Surrogate-model predictions for possibly hypothetical materials (not first-principles results)

ML-r²SCAN run on a-ZrO2–Ga3Cr interface (remark: a learned potential made the glass) finished: unrelaxed Wad = 0.86 J m⁻²
ML-r²SCAN run on AlTa3C4(110) slab (Pm-3m) finished: work function φ = 3.78 eV
ML-HSE run on Tl2SeS2 (Cmc21) finished: predicted VBM–CBM gap = 1.18 eV
ML-r²SCAN run on FeNi9Pt2 (P4/mmm), (111) surface finished: work function φ = 4.86 eV
ML-r2SCAN+rVV10 with HSE06 band edges run on Bi2Te3 (0001) contacted by W2C (010) (remark: this method failed a lab check) finished: electron barrier height = -0.60 eV
ML-r²SCAN run on Ga3LuO6 (Pbca) finished: predicted VBM–CBM gap = 3.47 eV
ML-r2SCAN+rVV10 run on Pt (001)–α-MoB-type WB (110) interface (remark: this method failed a lab check) finished: interfacial cleavage energy = 4.44 J m⁻²
ML-r2SCAN+rVV10 run on P21212 Pd7Se4(100) on Ibam SiS2(010) (remark: this method failed a lab check) finished: work of separation (WoS) = 0.58 J m⁻²
ML-r2SCAN+U and PBEsol+U run on MoNiSr3O7 (I4mm) finished: total (electronic + ionic) dielectric constant = 28.9
ML-r²SCAN run on amorphous aluminum silicon oxynitride (Al0.57Si0.43O1.334N0.254) (remark: a learned potential made the glass) finished: predicted band gap including tail states = 3.66 eV
ML-r2SCAN+U on a learned potential's paths run on Ba4Mn3O10 (Cmce), Ba migration by the vacancy mechanism, charge: 2, path: the easiest finished: migration barrier = 2.03 eV
ML-r2SCAN+rVV10 with HSE06 band edges run on PbBrF (001) grown on SrSe (100) finished: VBM of PbBrF relative to SrSe = -2.14 eV
ML-r²SCAN run on WYN3(001) slab (P21/m), from the bulk band edges finished: VBM depth below vacuum = 6.02 eV
ML-r²SCAN run on K2ZrTe3 (P21/c), (100) surface finished: VBM depth below vacuum = 2.61 eV
ML-r²SCAN run on MoNi3/BeTe (110) Schottky junction finished: interfacial energy = 1.32 J m⁻²
ML-r²SCAN run on P2Pd3Bi (R-3m) finished: plasma energy = 5.25 eV